# Approximate values from a learned model for known or invented materials

Calculations on barium thulium aluminum oxide (Ba3Tm2Al4O12) in P21/m, #11 (calculated at 300 K) with ML-DFT-r2SCAN yield a phonon thermal conductivity of the isotopically pure crystal of 2.58 W m-1 K-1.

With ML-DFT-r2SCAN, we obtain for Ca2SnO4 in R-3 a Tr(κL)/3 of the isotopically pure material at 300 K (BTE, r2SCAN functional) of 6.9 W m-1 K-1.